Estimated by a model fitted to DFT

compound & space group & case & theory & remark & result \\
\hline
HfO2 & Pca21 & Cd on Hf's site next to interstitial Be & ML-estimated hybrid DFT (HSE06) & shallow levels aren't counted & transition level above valence band (+2/+1) 0.66 eV \\
alpha-quartz SiO2 & P3221 & Zr on Si's site next to interstitial N & surrogate hybrid DFT (HSE06) & shallow levels aren't counted & transition level above valence band (0/-1) 3.77 eV \\
monoclinic zirconia & - & In$_{\mathrm{Zr}}$-Ge$_{\mathrm{Zr}}$ pair & ML-hybrid DFT (HSE06) & shallow levels aren't counted & transition level above valence band (+2/+1) 0.26 eV \\
rutile tin dioxide & No. 136 & Sr$_{\mathrm{Sn}}$-In$_{\mathrm{Sn}}$ pair & estimated hybrid DFT (HSE06) & shallow levels aren't counted & transition level above valence band (0/-1) 0.96 eV \\